compound	symmetry	case	functional	remark	result
Ba3IrRu2O9	P63/mmc	-	ML-r²SCAN	-	R at λ = 633 nm 19.6 %
TiN(001) bonded to FeSi-type CoSi(001)	-	-	ML-r2SCAN+rVV10	this method failed a lab check	adhesion energy Wad (capped at twice the metal's surface energy) 2.00 J/m²
IrAlGaO6	#163	-	ML-r2SCAN shifted to the HSE06 gap	-	threshold energy for direct absorption of 10 per micrometer 1.76 eV
Ag2CaO4	#44	at 300 K	ML-r²SCAN	-	CV per unit volume 2.51 MJ/(m³ K)
Sm4ScZnCo2Si6Ni2	#36	-	ML-r²SCAN	-	Fermi-surface rms average of vF 2.67 ×10⁵ m/s
NiNd2O4	#71	-	ML-r2SCAN+U	-	elastic constant C66 61.6 GPa
C14H16N10O8Se2	#2	-	ML-HSE06	-	bandgap calculated with spin–orbit coupling (SOC) 2.90 eV
CaCdPO5H	#164	-	ML-r²SCAN	-	elastic constant C44 31.8 GPa
HgMgTeSe	#114	-	ML-r2SCAN+rVV10 and r2SCAN	-	maximum shear piezoelectric coefficient d 12.8 pC/N
PdFeNi4	#123	-	ML-r²SCAN	-	R at λ = 650 nm 69.1 %
Co3ZnScTb3	#2	-	ML-r²SCAN	-	bare intraband plasma frequency ħω_p 2.03 eV
Cu7Gd8O19	#15	-	ML-r²SCAN	-	elastic constant C11 244 GPa
C13H9N3O6S4	#2	-	ML-r2SCAN and r2SCAN+rVV10	-	largest ωLO among the polar modes 3249 1/cm
MnLa2RaS5	#140	-	ML-r²SCAN	-	maximum IR mode intensity 1051 km/mol
Ac13Ge3Te8S2	P4mm	-	ML-r2SCAN+rVV10	-	ε2 at 633 nm 5.2
Ni8CdZn3Mg8	#15	-	ML-r²SCAN	-	small-sphere absorption in water over the 400–700 nm range 17.8 μm²/μm³
interface of In0.3125Ga0.6875As0.375Sb0.625 with AlSb, coherently strained to (001)-oriented GaSb	-	-	ML-HSE06 + spin-orbit coupling	-	estimated bandgap of AlSb 1.46 eV
AlZnCa	#62	neutral point defect V_Ca	ML-r²SCAN	-	net magnetic moment of the vacancy supercell relative to the pristine supercell 0.002 μ_B
Be4V2O9	P21	-	ML-HSE06	-	birefringence Δn 0.048
Rh3DyB2	#191	-	ML-r²SCAN	-	compressional wave velocity 6.01 km/s
K7Na5PuIr3Cl24	P-1	-	ML-HSE06	-	bandgap calculated with spin–orbit coupling (SOC) 2.46 eV
FeKSiO4	#173	-	ML-r2SCAN+U	-	maximum phonon gap width Δω_max 275 1/cm
MnCu2Ni4Pd4W	P-4m2	-	ML-r²SCAN	-	elastic constant C44 110.4 GPa
BiTi2PO8	#64	-	ML-r²SCAN	-	elastic constant C12 72 GPa